Estimated by a model fitted to DFT

Task: estimate the estimated HSE06 result for the nearest-neighbour configuration of Sc on the Zn sublattice and a single C interstitial in zinc-blende ZnTe (remark: shallow levels aren't counted).
Answer: thermodynamic charge transition level (+1/0) from the valence band 1.03 eV

Q: What does ML-estimated HSE06 give for the +1 state of As in interstitial configuration in ZnO (wurtzite)?
A: The migration energy is 1.08 eV.

Task: estimate the ML-predicted HSE06 result for the Cr_C-S_C complex in 3C-SiC.
Answer: binding energy of the neutral pair 0.16 eV

Q: What does estimated r2SCAN give for tantalum hopping via vacancies in CoSi2 [Fm-3m] (fluorite-type, on Si's site, paired with a vacancy of Si)?
A: The migration enthalpy is 2.2 eV.

Q: What does ML-predicted HSE06 give for Cu on Si's site next to Ge on Si's site in α-quartz SiO2 (remark: shallow levels aren't counted)?
A: The ε(0/-1) − E_V is 1.7 eV.

Task: estimate the ML-estimated HSE06 result for a Se_S substitution paired with tantalum substituting for tungsten in tungstenite (WS2) [P63/mmc].
Answer: energy gain upon Se_S(0) + Ta_W(-1) → Se_S–Ta_W(-1) -0.06 eV

Task: estimate the ML-HSE06 result for Cu substituting for Hf directly beside one Ga atom in place of a host Hf atom in zircon-type HfSiO4.
Answer: binding energy (attraction positive) for Cu_Hf(+1) + Ga_Hf(0) → Cu_Hf–Ga_Hf(+1) 0.63 eV

Q: What does surrogate HSE06 give for the Ge-on-Ca substitution adjacent to As on the Ca sublattice in fluorite CaF2?
A: The binding energy for E_F pinned at the conduction band's bottom is 0.48 eV.

Task: estimate the ML-r2SCAN result for B on interstitial sites [+3] in YF3 (orthorhombic).
Answer: migration energy 1.01 eV

Task: estimate the ML-predicted HSE06 result for the nearest-neighbour pair of substitutional Be on the Si site and F at a site normally held by O in orthorhombic Si2N2O (remark: shallow levels aren't counted).
Answer: (-1/-3) level measured from the valence band maximum 6.12 eV

Task: estimate the estimated HSE06 result for C replacing an O atom next to Cl in place of one O atom in MgO [Fm-3m].
Answer: energy gain upon C_O(+3) + Cl_O(+1) → C_O–Cl_O(+4) -0.63 eV

Task: estimate the ML-HSE06 result for a Fe interstitial beside a Si atom occupying a Ga site in beta-Ga2O3 (remark: shallow levels aren't counted).
Answer: location of ε(+2/+1) above the valence band edge 3.35 eV